Estimates, from a fitted model

# ML-estimated band gap [electron volts]; ML-estimated microhardness [GPa]; ML-estimated static dielectric constant; ML-estimated thermal conductivity [W m⁻¹ K⁻¹]
CsSmGeSe2.96S1.04 | 2.47, 2.00, 10.9, 0.76
Na2PbO3 | 2.60, 2.49, 11.8, 2.90
BeSiAs2 | 1.70, 9.9, 10.6, 63
Zn0.99Al0.01O | 3.32, 4.56, 8.2, 32.1
HfSn2Mo2N2O15 | 3.34, 3.14, 10.6, 1.98
Bi0.7S0.3O | 1.96, 2.50, 56, 1.25
Cu2Se0.52Te0.48 | 0.87, 1.17, 14.2, 2.38
NaSnSb | 0.38, 1.38, 20.0, 1.60
Na6Cu16Sn2Ge2Se19 | 1.26, 1.98, 11.6, 0.78
B2Ir2O7 | 1.50, 19.7, 8.9, 21.8
EuHO | 1.72, 4.50, 12.5, 3.27
BaLaHf4N7 | 2.20, 14.3, 36.8, 2.99
K2Ti0.85In0.15Cu2S4 | 1.95, 2.60, 9.8, 1.21
Co1.6Mg0.4O3 | 1.32, 10.5, 10.4, 8.4
EuIr4Ga2Si4 | 0.36, 10.1, 28.5, 4.05
InAs0.95P0.05 | 0.43, 3.84, 15.3, 12.4